Surrogate-model predictions for real and hypothetical materials.

Calculations on a ScGe/AlSb(001) stack with ML-r²SCAN yield a γ_int of 0.42 J/m^2.
With ML-r²SCAN+rVV10, we obtain for rhombohedral BiTi2B2(0001) (R-3m, #166) a surface energy σ of 0.35 J/m^2.
With ML-r²SCAN, we obtain for a single Sr ↔ Ta site swap in monoclinic TaSr2N3 (C2/c, #15) (charge: 0) a formation energy of a close antisite pair of 4.02 eV.
With ML-r²SCAN, we obtain for tetragonal ZnRhCa2N (P4/mmm, #123) a bulk modulus B_0 of 82 GPa.
Calculations on Tl replacing Pb in cubic lead telluride (PbTe) (Fm-3m, #225) with ML-r²SCAN+rVV10 with HSE06 band edges (remark: further charges may be stable) yield a (0/-) defect level above the top of the valence band of 0.01 eV.
Calculations on tetragonal HfRh2Sr2(001) (P4/mbm, #127) with an ML model of the study of adsorption in HSE06+D4 (starting from r²SCAN's structures) yield a HSE06+D4 adsorption energy of sulfur of -2.95 eV.
With ML-r²SCAN, we obtain for Pd2TiAl (Fm-3m) a bulk modulus B_0 of 174 GPa.
With ML-r²SCAN, we obtain for a-Al2O3 covered by crystalline NbScN2 (remark: a learned potential made the glass) a work of separation with slabs frozen at the interface geometry of 1.51 J/m^2.